Estimated by a model fitted to DFT

Al3Sc(111)/tantalum nitride (10−10) (tungsten carbide type) by ML-r2SCAN+rVV10 (remark: this method has passed no lab check, and failed one on pairs that react) -> interface separation energy 2.08 J/m^2
P6_3/mmc dysprosium(10-11) deposited on Fd-3m PrMg2(100) by ML-r2SCAN+rVV10 -> work of separation per unit area 2.05 J/m^2
Pm-3m ZrRu(110) on Pbam Y4C5(110) by ML-r2SCAN+rVV10 -> work of separation per unit area 2.58 J/m^2
P6/mmm ThIr5(10-10) on Fm-3m Au(100) by ML-r2SCAN+rVV10 -> work of separation per unit area 3.21 J/m^2
Pm-3m PrHg(110) deposited on F-43m ThNiSn(110) by ML-r2SCAN+rVV10 (remark: this method failed a lab check: work of separation) -> work of separation per unit area 1.99 J/m^2
P63/mmc Nb4AlC3(0001) on Cmcm ScGe2(010) by ML-r2SCAN+rVV10 -> work of separation per unit area 4.37 J/m^2
Pm-3m PrMg(100) deposited on Pnma diniobium carbide (100) by ML-r2SCAN+rVV10 -> work of separation per unit area 2.96 J/m^2
Pm-3m ScPt(110) deposited on I4_1/amd tin(101) by ML-r2SCAN+rVV10 -> work of separation per unit area 2.02 J/m^2